Calculated results with some random noise added

{"formula": "wurtzite GaN", "sg": "P6_3mc", "case": "Be_Ga–P_N complex", "xc": "approximate HSE06", "remark": "Be_Ga–P_N(+5) can rearrange into a lower defect; Be_Ga–P_N(+5) has rearranged away from the named sites; Be_Ga–P_N(+5) may not be converged; Be_Ga–P_N can rearrange into a lower defect", "(1+/5+) thermodynamic transition level above the valence band edge [eV]": 0.93}
{"formula": "HfO2", "sg": "Pca2_1", "case": "N_O–Si_Hf complex", "xc": "approximate HSE06", "(1+/3+) thermodynamic transition level above the valence band edge [eV]": 2.76}